Calculated results with some random noise added

approximate HSE06 hybrid DFT gives a pair made of a Mg-on-Hf substitution and a Ti-on-Hf substitution in orthorhombic HfO2 in Pca21 (remark: Mg_Hf–Ti_Hf(-4) may not be converged) a binding energy (positive if they attract) (Fermi level at the conduction band's bottom) of -0.34 eV.
approximate r2SCAN meta-GGA predicts that Ar migration by the interstitial mechanism in BN in P63/mmc (hexagonal, charge 0) has a migration barrier (within the (0 0 1) plane) of 0.33 eV.
approximate HSE06 hybrid DFT gives a pair made of substitutional Mg and the C self-interstitial in cubic C in Fd-3m (remark: Mg_C–C_i(+2) has rearranged away from the named sites; Mg_C–C_i(+1) has rearranged away from the named sites) a transition level above valence band (+2/+1) of 2.57 eV.
approximate HSE06 hybrid DFT predicts that a pair made of a Ca-on-Al substitution and a vacant Al site in AlN (remark: Ca_Al–v_Al(+2) can rearrange into a lower defect; the host may rearrange around Ca_Al–v_Al(+2); Ca_Al–v_Al can rearrange into a lower defect; v_Al can rearrange into a lower defect) has a binding energy (positive if they attract) (Ca_Al(+1) + v_Al(+1) → Ca_Al–v_Al(+2)) of 2.05 eV.